# Machine-learning estimates for materials that may not exist (not simulated directly)

## Te-Ga glass (16 at.% Ga, balance Te)
ML-r2SCAN+rVV10 results
remark: a learned potential made the glass
formation energy: -0.04 eV per atom

## Pt(100) on top of CaGa4O7(100)
ML-r2SCAN+rVV10 with HSE06 band edges results
remark: this method failed a lab check
Schottky barrier height for electrons: 1.98 eV

## a-HfO2/Re3W interface
ML-DFT (r2SCAN) results
remark: a learned potential made the glass
unrelaxed work of separation: 2.85 J m-2

## Rh2BeO4 (Pnma, no. 62), (001) surface
ML-DFT (r2SCAN) results
surface formation energy: 1.87 J m-2

## AlAs1−xSbx (x = 0.5625)/GaAs1−xSbx (x = 0.8125) heterojunction, pseudomorphic on AlAs0.375Sb0.625(001)
ML-HSE06+SOC results
remark: this method failed a lab check
valence band offset Ev(AlAs0.4375Sb0.5625) − Ev(GaAs0.1875Sb0.8125): -0.65 eV

## Sr6P3O2 (I4/mmm, no. 139)
ML-DFT (r2SCAN) results
remark: without LO-TO splitting
highest Γ-point phonon frequency: 411 cm⁻¹

## non-crystalline Hf₀.₄₆Al₀.₃₇Nb₀.₁₇O₀.₂₁N₁.₁₂
ML-DFT (r2SCAN) results
remark: a learned potential made the glass
ε(0): 21.5

## Mg4Sr2Cs3P2Br9 (P21/c, no. 14)
ML-r2SCAN+rVV10 results
electron effective mass: 0.41 m₀

## SnI (P63/mmc, no. 194)
ML-r2SCAN+rVV10 results
incompressibility: 19.1 GPa

## a-SiO2/Nb3Ni interface
ML-DFT (r2SCAN) results
remark: a learned potential made the glass; this method failed a lab check
effective gate work function φm,eff: 4.04 eV

## film of Rb2PtC2(11-20) on InGaO3(0001)
ML-r2SCAN+rVV10 results
remark: this method failed a lab check
work of separation (WoS): 0.91 J m-2

## Si-W-B-Mo glass (12 at.% W, 9 at.% B and 9 at.% Mo, balance Si)
ML-DFT (r2SCAN) results
remark: a learned potential made the glass; the modulus is about 15% above a fully relaxed glass's
tensile modulus: 138 GPa